Estimated by a model fitted to DFT

P$\bar{3}$m1 Ta$_{2}$C (0001) on top of I4/mmm In (001)
functional: surrogate r2SCAN+rVV10
work of separation: 3 J/m²

Pnma NiSi (001) on top of P$\bar{3}$m1 CaCd$_{2}$Sb$_{2}$ (0001)
functional: surrogate r2SCAN+rVV10
remark: this method failed a lab check: work of separation
work of separation: 1.31 J/m²

Ga(010) on Pd2Si(0001) (Fe2P structure)
functional: surrogate r2SCAN+rVV10
remark: this method has passed no lab check, and failed one on pairs that react
work of separation: 2.48 J/m²

P63/mmc ZrNi3(0001) on Pm-3m PdCu3(110)
functional: surrogate r2SCAN+rVV10
work of separation: 3.56 J/m²

F$\bar{4}$3m VFeSb (100) on top of Pm$\bar{3}$m SrZrO$_{3}$ (100)
functional: surrogate r2SCAN+rVV10
work of separation: 1.67 J/m²

I4/mcm Co2B(211) on Fd-3m LaPt2(111)
functional: surrogate r2SCAN+rVV10
work of separation: 3.16 J/m²

Fm$\bar{3}$m Au (100) on top of P4/mmm MnPt (001)
functional: surrogate r2SCAN+rVV10
work of separation: 3.98 J/m²

P$\bar{3}$m1 MgO$_{2}$H$_{2}$ (0001) on top of F$\bar{4}$3m GaAs (111)B
functional: surrogate r2SCAN+rVV10
work of separation: 0.66 J/m²

Pnma YScO$_{3}$ (001) on top of R$\bar{3}$m SrCN$_{2}$ (01$\bar{1}$2)
functional: surrogate r2SCAN+rVV10
work of separation: 1.42 J/m²

Fm$\bar{3}$m LaSe (100) on top of P4$_{2}$/mnm MgTa$_{2}$O$_{6}$ (100)
functional: surrogate r2SCAN+rVV10
remark: this method failed a lab check: work of separation
work of separation: 1.02 J/m²

P6$_{3}$/mmc Mg (0001) on top of Ibam Ba$_{2}$ZnSb$_{2}$ (110)
functional: surrogate r2SCAN+rVV10
remark: this method failed a lab check: work of separation
work of separation: 0.52 J/m²

Pmmn CuTe(001) on Pnma IrSi(011)
functional: surrogate r2SCAN+rVV10
work of separation: 0.66 J/m²

I4/mmm WSi$_{2}$ (110) on top of Fm$\bar{3}$m ScSe (100)
functional: surrogate r2SCAN+rVV10
work of separation: 1.94 J/m²

P3$_{2}$21 SiO$_{2}$ (10$\bar{1}$0) on top of I4$_{1}$/amd SrCu$_{2}$O$_{2}$ (100)
functional: surrogate r2SCAN+rVV10
work of separation: 2.33 J/m²

I4/m Ti$_{5}$Te$_{4}$ (110) on top of Fm$\bar{3}$m CaS (100)
functional: surrogate r2SCAN+rVV10
remark: this method failed a lab check: work of separation
work of separation: 0.37 J/m²

Fd$\bar{3}$m PrPt$_{2}$ (100) on top of Fm$\bar{3}$m CoSi$_{2}$ (110)
functional: surrogate r2SCAN+rVV10
work of separation: 3.41 J/m²

Cmcm CsCuO(100) on R-3m ScAlCO(01-12)
functional: surrogate r2SCAN+rVV10
work of separation: 1.09 J/m²

Pmmn Cu$_{3}$Sn (021) on top of Immm CsO (010)
functional: surrogate r2SCAN+rVV10
remark: this method failed a lab check: work of separation
work of separation: 0.72 J/m²

R-3m Bi2GeTe4(0001) on I4/m CsAgO(110)
functional: surrogate r2SCAN+rVV10
work of separation: 0.29 J/m²

P$\bar{4}$3m Cu$_{3}$VSe$_{4}$ (100) on top of Pbca ZnSb (100)
functional: surrogate r2SCAN+rVV10
work of separation: 0.57 J/m²

I4/mcm Mo$_{5}$Si$_{3}$ (101) on top of R$\bar{3}$m Ba$_{2}$PCl (0001)
functional: surrogate r2SCAN+rVV10
remark: this method failed a lab check: work of separation
work of separation: 0.87 J/m²

Pm-3m NiAl(110) on Fm-3m Al(100)
functional: surrogate r2SCAN+rVV10
work of separation: 2.86 J/m²

P4/mmm MnPt (001) on top of F$\bar{4}$3m CdTe (100)
functional: surrogate r2SCAN+rVV10
remark: this method failed a lab check: work of separation
work of separation: 1.34 J/m²

P$\bar{6}$m2 MoP (10$\bar{1}$0) on top of C2/m Ni$_{3}$Sn$_{4}$ (100)
functional: surrogate r2SCAN+rVV10
work of separation: 2.58 J/m²

R$\bar{3}$c PrAlO$_{3}$ (01$\bar{1}$2) on top of F$\bar{4}$3m AlP (100)
functional: surrogate r2SCAN+rVV10
work of separation: 2.13 J/m²

Pm-3m HfRu(100) on Fm-3m TaC(100)
functional: surrogate r2SCAN+rVV10
work of separation: 5.3 J/m²

I4/mmm La$_{2}$O$_{2}$Te (102) on top of P$\bar{3}$m1 CaZn$_{2}$P$_{2}$ (10$\bar{1}$1)
functional: surrogate r2SCAN+rVV10
work of separation: 0.68 J/m²

Pm$\bar{3}$m MgAg (110) on top of P2$_{1}$2$_{1}$2 Pd$_{7}$Se$_{4}$ (110)
functional: surrogate r2SCAN+rVV10
work of separation: 2.33 J/m²

P2$_{1}$3 CoSi (100) on top of R$\bar{3}$m NaScO$_{2}$ (10$\bar{1}$4)
functional: surrogate r2SCAN+rVV10
remark: this method failed a lab check: work of separation
work of separation: 1.32 J/m²

P6$_{3}$/mmc Ti$_{2}$GaC (0001) on top of Fm$\bar{3}$m Ag (100)
functional: surrogate r2SCAN+rVV10
work of separation: 3.31 J/m²

Pnma Ir$_{2}$Si (010) on top of Pm$\bar{3}$m NbRh$_{3}$ (100)
functional: surrogate r2SCAN+rVV10
work of separation: 5.33 J/m²

I$\bar{4}$ Zr$_{3}$Te (100) on top of Fd$\bar{3}$m LaPt$_{2}$ (100)
functional: surrogate r2SCAN+rVV10
work of separation: 3.07 J/m²